A fitted model's guesses (not first-principles results).

ML-r2SCAN+rVV10 run on PuSbTe (P4/nmm) finished: modulus of rigidity = 34.7 GPa
ML-DFT (r2SCAN) run on YbMg2As2 (P21/m) finished: modulus of rigidity = 36.4 GPa
ML-DFT (r2SCAN) run on CaLaMgTaO6 (P-1) finished: modulus of rigidity = 84 GPa
ML-r2SCAN+rVV10 run on PuCd3 (Cmcm) finished: modulus of rigidity = 23.9 GPa
ML-DFT (r2SCAN) run on CaLaCuSe2S (Fmm2) finished: modulus of rigidity = 30.0 GPa
ML-r2SCAN+D4 run on BaCr2S4 (Pm) finished: modulus of rigidity = 32.3 GPa
ML-r2SCAN+U+rVV10 run on K7RbCu8O16 (C2/m) finished: modulus of rigidity = 14.9 GPa
ML-DFT (r2SCAN) run on Sc2Ga6Ge7N16 (Cm) finished: modulus of rigidity = 91 GPa